{"compound": "BaPd2Zn", "space_group": "R-3m, rhombohedral", "method": "ML-r²SCAN", "modulus of rigidity [GPa]": 24.4}
{"compound": "Ca2GaSnN3", "space_group": "Pnma, orthorhombic", "method": "ML-r²SCAN", "modulus of rigidity [GPa]": 56}
{"compound": "CuSr7O8", "space_group": "P4/mmm", "method": "ML-r2SCAN+U", "modulus of rigidity [GPa]": 56}
{"compound": "Ca9Eu5B3O11F15", "space_group": "Cc, monoclinic", "method": "ML-r²SCAN", "modulus of rigidity [GPa]": 36.7}